Estimates for ideal, clean interfaces

compound, method, remark, work of separation [J/m²]
cubic Al(111) deposited on tetragonal Ta2B(101), ML-predicted r²SCAN+rVV10, -, 3.85
calcite-structured MgCO3(10−14) with a Cd(0001) overlayer, ML-predicted r²SCAN+rVV10, this method failed a lab check: a work of adhesion's change between two substrates, 0.36
TaN(001) (rock salt type) with an Ag(001) overlayer, ML-predicted r²SCAN+rVV10, "this method has passed no lab check, and failed one on pairs that react", 1.75
tetragonal CuGaS2(110) deposited on cubic Cu3VS4(110), ML-predicted r²SCAN+rVV10, -, 0.84
SrO-ended cubic perovskite-structured SrTiO3(001) with a La(001) overlayer, ML-predicted r²SCAN+rVV10, this method failed a lab check: a work of adhesion's change between two substrates, 1.07
rhombohedral KNdTe2(10-11) deposited on orthorhombic Sc2Te3(001), ML-predicted r²SCAN+rVV10, -, 0.37
tetragonal CuAlSe2(110) deposited on orthorhombic InI(111), ML-predicted r²SCAN+rVV10, -, 0.49
TiO2(110) (brookite type) with a Ce(001) overlayer, ML-predicted r²SCAN+rVV10, this method failed a lab check: a work of adhesion's change between two substrates, 2.54
cubic Co2FeAl(111) deposited on rhombohedral CuInO2(01-12), ML-predicted r²SCAN+rVV10, this method failed a lab check: work of separation, 1.95
monoclinic BiO2(100) deposited on orthorhombic Ba3GeO(010), ML-predicted r²SCAN+rVV10, -, 2.36
cubic Au(100) deposited on cubic Li(110), ML-predicted r²SCAN+rVV10, -, 3.02
tetragonal Ba2Nb5O9(001) deposited on cubic NaCl(100), ML-predicted r²SCAN+rVV10, this method failed a lab check: work of separation, 0.53